Machine-learning estimates (not first-principles results)

When the (110) CsCl-type RhHf surface is calculated with an ML model of the study of adsorption in HSE06+D4 (starting from r2SCAN's structures), the NH3 adsorption energy (HSE06+D4) is -1.16 eV. When the (01-12) GaW3Mn2 surface in P-3m1, No. 164 is calculated with ML-RPBE, the H adsorption energy (RPBE) is -0.78 eV. When the (11-22) SnIn2Nb4B2 surface in P-6m2, No. 187 is calculated with ML-DFT-r2SCAN, the adsorption energy of CH3 calculated with the r²SCAN functional is -0.18 eV. We ran ML-RPBE on the (11-20) AgZr2C surface in R-3m, No. 166 and found that its O adsorption energy (RPBE) is -2.60 eV. When the (001) Sn2Ga2K surface in I4/mmm, No. 139 is calculated with ML-RPBE, the N adsorption energy (RPBE) is 1.01 eV. When the (001) surface of Y2MgRh2 in P4/mbm is calculated with ML-DFT-r2SCAN, the r2SCAN-calculated nitrogen adsorption energy ΔE_N is -1.22 eV. We ran ML-DFT-r2SCAN on the (112) surface of NbCuBi2IrPd in I4/mmm and found that its r2SCAN-calculated fluorine adsorption energy ΔE_F is -1.45 eV. We ran ML-RPBE on the (001) Y6C2NSe3 surface in C2/m, No. 12 and found that its adsorption energy of OH calculated with the RPBE functional is -2.02 eV. When the (111) Ga3Zr surface in Pm-3m, No. 221 is calculated with ML-RPBE, the H adsorption energy (RPBE) is 0.18 eV. When the (0001) CrNbC2 surface in R-3m, No. 166 is calculated with an ML model of the study of adsorption in HSE06 (starting from r2SCAN's structures), the energy of adsorption of CO from the Heyd–Scuseria–Ernzerhof (HSE06) functional is -1.74 eV. We ran ML-BEEF-vdW, on RPBE's structures on the (010) CuPd2Zr surface in Pmmn, No. 59 and found that its CO adsorption energy (BEEF-vdW) is -1.13 eV. We ran an ML model of the study of adsorption in HSE06 (starting from r2SCAN+rVV10's structures) on the (111) Ag13Ge4Te5S2 surface in Cmc2_1, No. 36 and found that its energy of adsorption of CO from the Heyd–Scuseria–Ernzerhof (HSE06) functional is -0.31 eV. When the (11-20) InAuSr surface in P-6m2, No. 187 is calculated with ML-RPBE, the O adsorption energy (RPBE) is -0.76 eV. We ran an ML model of the study of adsorption in HSE06+D4 (starting from r2SCAN's structures) on the (001) NbZr2Mg3N6 surface in C2/m, No. 12 and found that its NH3 adsorption energy (HSE06+D4) is -1.17 eV. When the (010) Ta4CaO8 surface in Cm, No. 8 is calculated with ML-DFT-r2SCAN, the r2SCAN-calculated hydrogen adsorption energy ΔE_H is -0.94 eV. When the (010) AgCo3Ga5C5 surface in Cmcm, No. 63 is calculated with ML-DFT-r2SCAN, the r2SCAN-calculated hydrogen adsorption energy ΔE_H is -0.26 eV.